Compound; Symmetry; Method; Result
MgO₁₀SnTiV₂; No. 2; ML-r2SCAN+rVV10, averaged at 300 K; ⟨mh*⟩ 4.4 m0
Ba₃CaCu₆O₁₃Y₂; No. 8; ML-r2SCAN; hole effective mass 0.70 m0